A fitted model's guesses for possibly hypothetical materials (not first-principles results)

## monoclinic Nb<sub>3</sub>InO<sub>9</sub> (P2<sub>1</sub>/m), (20-1)-oriented surface
ML-r²SCAN+rVV10 results
ionization energy: 7.5 eV

## monoclinic HfGe<sub>3</sub>O<sub>8</sub> (P2/m), (20-1)-oriented surface
ML-r2SCAN results
ionization energy: 8.1 eV

## orthorhombic V<sub>2</sub>CaO<sub>4</sub> (Pbcm), (001)-oriented surface
ML-r2SCAN results
ionization energy: 2.9 eV

## rhombohedral Ni<sub>5</sub>Li<sub>2</sub>O<sub>6</sub> (R-3m), (10-17)-oriented surface
ML-r2SCAN results
ionization energy: 4.3 eV

## BaZnCTe4 (Ama2), (110) surface
ML-r2SCAN results
ionization energy: 5.3 eV

## monoclinic Rb<sub>3</sub>Cs<sub>3</sub>H<sub>2</sub>S<sub>4</sub> (Cm), (010)-oriented surface
ML-r²SCAN+rVV10 results
ionization energy: 3.0 eV

## SrLaNiRuO6 (Cm), (010) surface
ML-r2SCAN results
ionization energy: 5.3 eV

## monoclinic PdGe<sub>2</sub>Si<sub>21</sub>O<sub>48</sub> (C2), (40-1)-oriented surface
ML-r2SCAN results
ionization energy: 7.2 eV

## monoclinic BiMg<sub>4</sub>Ca<sub>6</sub>AgS<sub>12</sub> (P2<sub>1</sub>/c), (010)-oriented surface
ML-r²SCAN+rVV10 results
ionization energy: 4.8 eV

## Bi4Al2O9 (P-3c1), (0001) surface
ML-r²SCAN+rVV10 results
ionization energy: 4.2 eV

## cubic cobalt monoxide (Fm-3m), (100)-oriented surface
ML-r²SCAN+U results
ionization energy: 4.6 eV

## trigonal VSrLiF<sub>6</sub> (P-31c), (10-10)-oriented surface
ML-r2SCAN results
ionization energy: 4.6 eV

## orthorhombic germanium(IV) nitride (Pmn2<sub>1</sub>), (100)-oriented surface
ML-r2SCAN results
ionization energy: 6.0 eV

## CsYHgS3 (Cmcm), (130) surface
ML-r²SCAN+rVV10 results
ionization energy: 4.9 eV

## cubic cadmium chromite (Fd-3m), (311)-oriented surface
ML-r2SCAN results
ionization energy: 4.2 eV

## trigonal Ag<sub>5</sub>CsO<sub>3</sub> (P-3m1), (0001)-oriented surface
ML-r²SCAN+U+rVV10 results
ionization energy: 3.1 eV